* Sr3As2P (P-62m): ML-r²SCAN+rVV10 and r²SCAN largest shear d 2.10 pC/N
* TlBS3 (Cc): ML-r2SCAN largest shear d 52 pC/N